A machine-learned model estimated all of the following values to approximate the stated functional; they are not calculations or measurements. Some random noise has been added.

Density functional theory with ML-predicted HSE puts the E_b for neutral pair from neutral constituents (energy released on pairing) for Hf on In's site next to Pd on Ga's site in CuAu-I ordered InGaAs2 (P-4m2, an ordered alloy) at about 0.59 eV.
For a Nb interstitial paired with Si at the O position (Nb(i)–Si(O)) in corundum (Al2O3), we find the ML-predicted HSE E_bind for neutral defects (positive = bound) to be about 5.27 eV.
ML-predicted r²SCAN predicts the dopant segregation energy (best interface site relative to the semiconductor interior, negative if the interface is preferred) for a single F interstitial at the plane of contact between Cr$_{3}$Ga and Si(100) (remark: an idealized interface) to be -1.62 eV.
With exchange and correlation described by ML-predicted HSE, the binding energy (> 0 is attractive) for neutral pair from neutral constituents for Mn on Ge's site next to interstitial Mn in alpha-quartz GeO2 (P3121) is 4.90 eV.
The ML-predicted r2SCAN+rVV10 result for the relaxed interfacial work of separation of an interface holding H at 13.5 atoms per nm² between Au(111) and MnP-type PdSi(111) (remark: this method has passed no lab check, and failed one on pairs that react) is about 1.0 J/m².
[ML-predicted HSE] The Eb (neutral defects, positive means attraction) for a phosphorus-site vacancy paired with the iron interstitial (V_P–Fe_i) in 3C-GaP is about 2.8 eV.
For a F–Ta defect pair (F(Si)–Ta(Si)) in zinc-blende SiGe (ordered alloy structure), ML-predicted HSE gives the E_bind for neutral pair from neutral constituents (energy cost of separating the pair) as about 2.0 eV.
Checked the ML-predicted HSE binding energy (positive if they attract) (between neutral defects) for the (C_O–Co_i) defect complex in m-hafnium oxide and got 4.94 eV.
The predicted relaxed work of separation for TiAl(101) on HfO$_{2}$(001) (tetragonal zirconia type) with 7.9e14 B atoms per square centimetre trapped beneath the film (remark: this method failed a lab check: a work of adhesion's change between two substrates), using ML-predicted r2SCAN+rVV10, is 1.66 J/m².
In the case of a defect pair of a Bi-for-Hf substitution and a Se-for-O substitution in ferroelectric orthorhombic hafnium(IV) oxide, the binding energy (positive if they attract) (between neutral defects) from ML-predicted HSE is about 0.5 eV.
For the binding energy (positive if they attract) (between neutral defects) for silver in an interstitial position neighboring substitutional vanadium in silicon, the ML-predicted HSE value is 0.9 eV.
For the best-site segregation energy of the Cl_i defect located at the Si(100)/Sb (arsenic type) boundary (remark: an idealized interface), ML-predicted r²SCAN yields about -4.5 eV.
Within ML-predicted HSE, the pairing energy (neutral defects, energy cost of separating the pair) for Na at a substitutional site complexed with Zr at an interstitial site (Na_Si–Zr_i) in diamond cubic silicon comes to 2.9 eV.
For a system consisting of a pair made of a nickel interstitial defect and a copper-for-germanium substitution in zinc-blende Si$_{0.5}$Ge$_{0.5}$ (atomically ordered alloy), the ML-predicted HSE association energy for neutral defects (energy released on pairing) is 1.9 eV.
The E_b (> 0 is attractive) for neutral pair from neutral constituents obtained with ML-predicted HSE for a pair made of F at an interstitial site and Fe at an interstitial site in 3C-silicon carbide is 2.5 eV.
The ML-predicted HSE data give the E_bind (positive means attraction) for neutral defects for Coᵢ-Oᵢ in elemental silicon-I as 0.3 eV.
